# Output of a DFT surrogate for real and hypothetical materials (not first-principles results)

ZrO2 with a BaTi metal gate
functional: ML-r2SCAN
remark: a learned potential made the glass
unrelaxed work of separation: 3.08 J/m²

Al2O3 with a crystalline IrN metal gate, with 4.5 O/nm² at the interface
functional: ML-r2SCAN
remark: a learned potential made the glass
unrelaxed work of separation: 2.35 J/m²

ZrO2 with a N3Zr metal gate
functional: ML-r2SCAN
remark: a learned potential made the glass
unrelaxed work of separation: 2.24 J/m²

ZrO2 with a crystalline Ir3Ni metal gate
functional: ML-r2SCAN
remark: a learned potential made the glass
unrelaxed work of separation: 1.50 J/m²

HfO2 with a largely disordered Ga metal gate
functional: ML-r2SCAN
remark: a learned potential made the glass
unrelaxed work of separation: 0.81 J/m²

HfO2 with a crystalline MoRe metal gate
functional: ML-r2SCAN
remark: a learned potential made the glass
unrelaxed work of separation: 2.71 J/m²

SiO2 with a largely disordered BaZr metal gate
functional: ML-r2SCAN
remark: a learned potential made the glass
unrelaxed work of separation: 3.04 J/m²

Al2O3 with a Sr3Ga metal gate
functional: ML-r2SCAN
remark: a learned potential made the glass
unrelaxed work of separation: 2.46 J/m²